# Neural-network predictions for real and hypothetical materials (not calculations)

ML-r2SCAN+rVV10 run on GeV2Te4 (P21/c), neutral Ge vacancy, Ge-rich finished: formation energy = 1.19 eV
ML-r2SCAN+rVV10 run on MoO3(100) [Pnma] with an Y2C3(100) [I-43d] overlayer (remark: this method failed a lab check) finished: work of separation = 3.10 J/m²
ML-r2SCAN run on amorphous SiO2/HfO2 with a mixed-oxide dipole layer (50% Sr, 50% P) (remark: a learned potential made the glass; this method failed a lab check; the HfO2 is largely crystalline) finished: threshold shift = -0.680 V
ML-HSE06 run on LiAgZn4Al2O8 (Pc) finished: predicted band gap = 2.73 eV
ML-r2SCAN+rVV10 run on Mg2RhAgSb2 (P-4m2) finished: predicted band gap = 0.00 eV
ML-HSE06 + spin-orbit coupling run on AlGaAs (Al fraction 0.0625)/GaPSb (Sb fraction 0.5625) heterostructure, strained to GaAs (001) (remark: this method failed a lab check) finished: hole barrier from the first layer into the second = -0.57 eV
ML-r2SCAN with HSE06 band edges run on NbC/Si(001) interface, with interfacial Sb (remark: this method failed a lab check) finished: electron barrier = 0.27 eV
an ML model of the study of a defect (r2SCAN, against HSE06's band edges) run on Be2SnSiAs4 (I-4), Sb on Sn's site (remark: further charges may be stable) finished: defect's formation energy in mid-gap, under the growth that favours it = 0.77 eV
ML-HSE06 run on C6H14Y2I8N2O4S2 (P2_1) finished: predicted band gap = 3.33 eV
ML-r2SCAN run on Y6GaMo2N9 (Pnma) (remark: without LO-TO splitting) finished: highest zone-center phonon frequency = 729 cm⁻¹
ML-DD-RSH-CAM run on scandium orthovanadate (Cmcm), Ti dopant on a Sc site (Ti_Sc) (remark: further charges may be stable) finished: transition level above valence band (+1/0) = 3.98 eV
ML-r2SCAN+rVV10 run on InGaSe3 (010) surface (Cc) finished: ionization potential = 5.84 eV
ML-r2SCAN run on Sr2PbSi3O9 (Cm) finished: hole mass = 6.3 m_e
ML-r2SCAN+rVV10 run on NaLiBi (P-62m), neutral Bi vacancy, Bi-rich finished: formation energy = 1.01 eV
an ML model of the study of adsorption in HSE06 (starting from r2SCAN+rVV10's structures) run on NbCrAu (001) surface (P4/nmm) finished: adsorption energy of H by HSE06 = 0.04 eV
ML-r2SCAN run on NiZn6 (Cmmm) finished: shear modulus = 47.0 GPa
ML-r2SCAN run on Au (R-3m), (0001) surface finished: work function = 5.17 eV
ML-r2SCAN run on YMg5Zr4 (Cmmm) finished: resistivity at 300 K = 52 μΩ cm
ML-r2SCAN run on zinc zirconate (R-3), (Zn_Zr + Zr_Zn) defect complex, charge: 0 finished: energy to exchange two nearby atoms = 0.81 eV
ML-r2SCAN run on MnSi/InP(001) interface finished: interface energy = 1.86 J/m²
ML-r2SCAN run on BeSnAs2 (I-42d) finished: mean lattice thermal conductivity with one isotope of each element at 300 K by the Boltzmann equation in r2SCAN = 27.1 W/(m K)
ML-r2SCAN with HSE06 band edges run on Ba3(BO3)P (P6_3/mmc), Br dopant on an O site (BrO) (remark: further charges may be stable) finished: transition level above valence band (0/-1) = 2.00 eV
ML-r2SCAN with HSE06 band edges run on RaSi(PO4)2 (C2/m), vacant Si site (VSi), growth conditions most conducive to defect formation (remark: further charges may be stable) finished: formation energy with Fermi level in mid gap = 4.00 eV
ML-r2SCAN run on NbCr5C3 (010) surface (C2/m) finished: surface energy = 2.52 J/m²
ML-r2SCAN run on Ti2O2(TeO3) (P2_1/c) finished: electronic permittivity by r2SCAN = 5.74
ML-r2SCAN run on amorphous SiO2/HfO2 with a mixed-oxide dipole layer (75% Bi, 25% Sn) (remark: a learned potential made the glass; this method failed a lab check; the HfO2 is largely crystalline) finished: threshold shift = -0.538 V
ML-r2SCAN with HSE06 band edges run on Sr2TiO3F2 (P4/nmm), Li dopant on a Sr site (LiSr), growth conditions most conducive to defect formation (remark: further charges may be stable) finished: formation energy with Fermi level in mid gap = 0.71 eV
ML-r2SCAN run on BaSrPuO6 (P312) finished: predicted band gap = 0.96 eV
ML-r2SCAN+rVV10 run on stack of two Sr2CuO2Br2 monolayers (remark: this method failed a lab check) finished: work of separation = 0.297 J/m²
ML-r2SCAN run on Li2Sm2Ta3Co3Si8 (P3m1), (0001) surface finished: work function = 3.08 eV
ML-r2SCAN+rVV10 with HSE06 band edges run on Ni(111) on SnO2(110) (rutile structure) finished: electron barrier = -0.07 eV
ML-r2SCAN run on Ba4Tm6O13 (P6mm) finished: electronic permittivity = 3.83